ML-HSE06 + spin-orbit coupling gives the interface of Zn0.4375Cd0.5625Se with Hg0.25Mg0.75Se grown on InP(001) (remark: this method failed a lab check) a valence band offset ΔE_v (positive if lower in the second layer) of 0.31 eV.

ML-r²SCAN predicts that Rh with Hf in solid solution (850 K) has a Gibbs free energy of grain boundary segregation of -0.33 eV.